Neural-network predictions (not first-principles results).

a-Zr28.5Sc7.9Hf3.2O30.8N29.6 / ML-r²SCAN with HSE06's shift (remark: a learned potential made the glass; this method failed a lab check) / refractive index at 633 nm 2.57
titanium gold carbide Ti4Au2C3 (No. 164) / ML-r2SCAN / mass density 9 g/cc